Surrogate-model predictions

ML-predicted HSE predicts that Li on Hf's site next to interstitial H in HfO2 [Pca21] has a binding energy of the complex for neutral pair from neutral constituents (energy released on pairing) of 5.38 eV. ML-HSE predicts that a Si(Ge)-S(O) pair in α-quartz GeO2 has a binding energy of the complex for S(O)^•• + Si(Ge)^× -> (S(O)-Si(Ge))^•• (energy released on pairing) of -0.17 eV. ML-predicted HSE gives an O(i)-Hf(Ga) pair in gallium nitride GaN a binding energy of the complex for Hf(Ga)^• + O(i)′′ -> (Hf(Ga)-O(i))′ (energy released on pairing) of 1.67 eV. surrogate HSE gives a N(i)-O(Si) pair in 4H-SiC [P6_3mc] a binding energy of the complex for neutral pair from neutral constituents (energy released on pairing) of 2.88 eV. surrogate HSE predicts that a K(i)-Nb(Zn) pair in zinc oxide ZnO has a binding energy of the complex for Fermi energy at mid-gap (energy released on pairing) of -1.17 eV. surrogate HSE predicts that an Y(Al)-Na(Al) pair in aluminum nitride AlN has a binding energy of the complex for Na(Al)′ + Y(Al)^× -> (Na(Al)-Y(Al))′ (energy released on pairing) of 0.1 eV. ML-predicted HSE gives As on O's site next to interstitial Na in monoclinic ZrO2 [P21/c] a binding energy of the complex for As(O)^••••••• + Na(i)^• -> (As(O)-Na(i))^•••••••• (energy released on pairing) of -0.7 eV. ML-estimated HSE predicts that an O(i)-Pd(Si) pair in Si has a binding energy of the complex for Pd(Si)^× + O(i)^× -> (Pd(Si)-O(i))^× (energy released on pairing) of 0.57 eV. ML-HSE gives a Sc(Si)-F(O) pair in alpha-quartz SiO2 a binding energy of the complex for F(O)^• + Sc(Si)^× -> (F(O)-Sc(Si))^• (energy released on pairing) of 1.55 eV. ML-estimated HSE predicts that Mg on Al's site next to interstitial vanadium (V, which isn't a vacancy) in theta-Al2O3 [C2/m] has a binding energy of the complex for Mg(Al)′ + vanadium(i)^•• -> (Mg(Al)-vanadium(i))^• (energy released on pairing) of 1.41 eV.